This document contains no calculations or measurements, only machine-learned estimates of what each named method would give. Some random noise has been added.

Entry for the Sn(100)/BaO(001) (rock salt structure) interface after the addition of a sheet density of 2.2e14 C atoms per cm² (remark: this method failed a lab check: a work of adhesion's change between two substrates): ML-predicted r2SCAN+rVV10 interfacial work of separation = 0.8 J/m2.
For a complex of one Ru atom in an interstitial position and one O atom in place of a host Si atom at nearest-neighbour separation in SiGe, we find the ML-predicted HSE06 neutral-pair binding energy (positive when the pair is more stable than its separate neutral parts) to be about 1.9 eV.
Within the ML-predicted r2SCAN+rVV10 approximation, the relaxed interfacial work of separation for a film of Au(001) on rock salt-type NaCl(110) with 4.6 atoms of Cl per square nanometre at the interface (remark: this method failed a lab check: a work of adhesion's change between two substrates) takes the value 0.6 J/m2.
Going by ML-predicted r2SCAN, the relaxed separation work for rutile-type MgF2(110) covered first with O impurities at 5.1e14 cm⁻² and then with Pb(111) (remark: not checked against measurements) should be 0.6 J/m².
Property: pair binding energy; system: the nearest-neighbour pair of Be occupying one Sc site and As on the O sublattice in Sc2O3 (remark: all defects neutral); ML-predicted HSE06 value: 2.5 eV.
Modelling Pb(111) bonded to rhombohedral trifluoride-type AlF3(01-12) with 10.4 atoms/nm² of H in between (remark: not checked against measurements) with ML-predicted r2SCAN, one finds that the separation energy per unit area (after relaxation, impurity kept on the side that minimizes the energy) is about 0.1 J/m².
Question: For the first-neighbour pair formed by Nb at an interstitial site and W at a site normally held by Be in BeO, what is the neutral-state binding energy in ML-predicted HSE06? Answer: 1.23 eV.
Entry for the Cr3Si/SiGe(001) interface with an interstitial C atom (remark: an idealized interface): ML-predicted r2SCAN interface segregation energy (lowest-energy interface site minus semiconductor bulk site) = -2.4 eV.
For reference, the ML-predicted r2SCAN+rVV10 relaxed interfacial work of separation for the RuAl(110)-on-CrB-type NbB(111) interface carrying 8.1 O atoms per square nanometre (remark: this method has passed no lab check, and failed one on pairs that react) is 2.3 J/m².
